Learned estimates of DFT results for known or invented materials

Formula & Method & Remark & Interfacial work of separation [J m⁻²] \\
\hline
InGaAs2 (100) (P-4m2) [zincblende (110)]/CaSnF6 (01-12) (R-3) & ML-r2SCAN+rVV10 & this method failed a lab check & 0.43 \\